Formula, Symmetry, Case, Theory, Remark, Result
Ba₈In₈MoSe₁₉O₃, "Cm, monoclinic", -, ML-r²SCANh, -, electronic permittivity 5.4
TiTa₂Cr₆, "Pmn2₁, orthorhombic", -, "ML-r²SCAN, quasi-harmonic to first order", -, mean linear thermal expansion at 300 K by r2SCAN 6 10⁻⁶/K
amorphous SiO₂/HfO₂ gate stack with 50% Ag–50% Sr oxide dipole layer, -, -, ML-DFT (r2SCAN), a learned potential made the glass; this method failed a lab check; the HfO2 is largely crystalline, threshold shift -1.17 V
interface between crystalline Ti₃ScC₄ and Al₂O₃, -, -, ML-DFT (r2SCAN), a learned potential made the glass; this method failed a lab check, effective work function 3.6 eV
ZrB₁₂–Cd₂SeTe(001) interface, -, -, ML-r²SCAN with HSE06 band edges, this method failed a lab check, electron barrier -0.1 eV
SrRa(O₂)₂, "C2/m, monoclinic", -, ML-G0W0 with spin-orbit coupling, -, estimated band gap 5.4 eV
BaFe₂O₄, "P-31m, trigonal", -, ML-r²SCANh, without LO-TO splitting, top optical phonon 782 cm⁻¹
Sr₂IrSiSe₆, "P-1, triclinic", missing strontium atom, ML-r²SCAN with HSE06 band edges, further charges may be stable, transition level above valence band (+1/0) 0.2 eV
amorphous Fe₀.₄₄Zr₀.₃₈Cu₀.₁₈ alloy, -, -, ML-DFT (r2SCAN), a learned potential made the glass, formation energy 0.0 eV/atom
Zr5Ti6, Cmmm, -, ML-DFT (r2SCAN), -, bulk modulus 95 GPa
Nb₄ZnC₂As, "P-6m2, hexagonal", -, ML-DFT (r2SCAN), -, bulk modulus 193 GPa
amorphous Fe44Ta35B21, -, -, ML-DFT (r2SCAN), a learned potential made the glass, density 12.0 g/cm³